Approximate values from a learned model for known or invented materials (not calculations)

cubic SnTe3O8 (Ia-3, cubic) by ML-HSE06 -> predicted VBM–CBM gap 4.8 eV
tetragonal V5MnCa10B4 (P4/m, tetragonal) by ML-r²SCAN -> predicted VBM–CBM gap 0.0 eV
La2Tb2Cu2MnO10 (P21/c) by ML-r²SCAN+U (remark: without LO-TO splitting) -> ω_max(Γ) 657 1/cm
LiYF4(101) (scheelite type)/RuAl(110) interface by ML-r²SCAN+rVV10 with HSE06 band edges -> n-SBH 4.0 eV